{"formula": "strontium fluoride", "sg": "Fm3̄m", "case": "(110) facet, from the bulk band edges", "xc": "ML-DFT-r2SCAN", "E_vac − E_VBM [eV]": 7.57}
{"formula": "copper metasilicate", "sg": "Pmma", "case": "evaluated at temperature T = 300 K", "xc": "ML-r2SCAN+rVV10", "lattice thermal conductivity without isotope scattering [W/m-K]": 10.9}
{"formula": "Lu2 O6 W1", "sg": "P2/c", "case": "Zr on the Lu site", "xc": "ML-DFT-HSE06", "remark": "further charges may be stable", "donor level (+/0) above Ev [eV]": 3.86}
{"formula": "Ba1 O9 Te4", "sg": "C2/c", "case": "Ba-site vacancy, under the most favorable growth conditions for the defect", "xc": "ML-r2SCAN with HSE06 band edges", "remark": "further charges may be stable", "defect formation energy at mid-gap [eV]": 0.82}
{"formula": "potassium tetrachloroplatinate", "sg": "P4/mmm", "case": "vacancy-mediated Cl self-diffusion, ion charge: -1, path: the easiest", "xc": "ML-r2SCAN+rVV10 on a learned potential's paths", "diffusion energy barrier [eV]": 0.54}
{"formula": "In3 S8 U1 Y3", "sg": "R3̄m", "xc": "ML-r2SCAN+rVV10", "electron band mass [m₀]": 4.3}
{"formula": "KₓAg₁₋ₓNbO₃ (x = 0.5)/PbZrₓSn₁₋ₓO₃ (x = 0.75) interface, strained to BiScO₃ (001)", "xc": "an ML model of a dielectric-dependent hybrid with spin–orbit coupling", "remark": "this method failed a lab check", "hole barrier from K₀.₅Ag₀.₅NbO₃ into PbZr₀.₇₅Sn₀.₂₅O₃ [eV]": -0.39}
{"formula": "Ag1 Au3 Cu2 Pt1", "sg": "Cmmm", "xc": "ML-DFT-r2SCAN", "bulk elastic modulus [GPa]": 159}
{"formula": "Mo₃Te₄(101̄1)/MgGeP₂(001) stack", "xc": "ML-r2SCAN+rVV10", "remark": "this method failed a lab check", "work of interfacial separation [J/m²]": 0.85}
{"formula": "vanadium pentoxide", "sg": "Pmmn", "case": "H interstitial", "xc": "ML-DFT-HSE06", "remark": "further charges may be stable", "donor level (+/0) above Ev [eV]": 2.54}
{"formula": "Ag2 Cu1 Ga1 O4", "sg": "P2/m", "case": "(101) facet, from the bulk band edges", "xc": "ML-DFT-r2SCAN", "E_vac − E_VBM [eV]": 5.52}
{"formula": "Al0.0625Ga0.9375N/In0.3125Al0.25Ga0.4375N on ZnO(0001)", "xc": "ML-HSE06 with spin–orbit coupling", "remark": "this method failed a lab check", "electron barrier from Al₀.₀₆₂₅Ga₀.₉₃₇₅N into In₀.₃₁₂₅Al₀.₂₅Ga₀.₄₃₇₅N [eV]": -0.54}
{"formula": "H1 In1 O2", "sg": "R3̄m", "xc": "ML-r2SCAN+U", "valence-band hole effective mass [m₀]": 2.21}
{"formula": "Zr₅Si₃(0001) on CdF₂(111), lattice match 3", "xc": "ML-r2SCAN+rVV10 with HSE06 band edges", "remark": "this method failed a lab check", "electron Schottky barrier [eV]": 0.17}
{"formula": "Be2 Bi1 O6 Sb1", "sg": "R3", "case": "evaluated at temperature T = 300 K", "xc": "ML-DFT-r2SCAN", "lattice thermal conductivity without isotope scattering [W/m-K]": 5.0}
{"formula": "Cr1 P2 Rb1 S3 Se4", "sg": "P1", "xc": "ML-r2SCAN+rVV10", "electron band mass [m₀]": 4.3}
{"formula": "Si channel with an a-Al₀.₅P₀.₅O₁.₄₅N₀.₃₆ dielectric", "xc": "ML-r2SCAN with hybrid band edges", "remark": "a learned potential made the glass; this method failed a lab check", "conduction band offset (barrier for electrons) [eV]": 2.58}
{"formula": "calcium magnesium pyrophosphate", "sg": "P1̄", "case": "C on the O site", "xc": "ML-r2SCAN with HSE06 band edges", "remark": "further charges may be stable", "donor level (+/0) above Ev [eV]": 3.07}
{"formula": "Co1 La4 Mg1", "sg": "F4̄3m", "xc": "ML-DFT-r2SCAN", "elastic shear modulus [GPa]": 14.7}
{"formula": "silver chromium diselenide", "sg": "P6₃/mmc", "case": "Cr/Ag site exchange, charge: 0", "xc": "ML-DFT-r2SCAN", "antisite pair formation energy (nearby sites) [eV]": 2.77}
{"formula": "ordered Ga₀.₂Al₀.₈Sb", "sg": "Cmc2₁", "case": "(010) facet, from the bulk band edges", "xc": "ML-r2SCAN+rVV10", "E_vac − E_VBM [eV]": 4.92}
{"formula": "lithium orthoplumbate", "sg": "Cmcm", "case": "(001) facet", "xc": "ML-DFT-PBEsol", "E_vac − E_VBM [eV]": 5.46}
{"formula": "Bi1 Cu6 O12 V3", "sg": "R3", "xc": "ML-r2SCAN+U", "predicted band gap [eV]": 1.39}
{"formula": "Pa-3 CuS2(100) on Ia-3 Gd2O3(110)", "xc": "ML-r2SCAN+rVV10 with HSE06 band edges", "remark": "this method failed a lab check; 4f levels left out", "electron Schottky barrier [eV]": 3.32}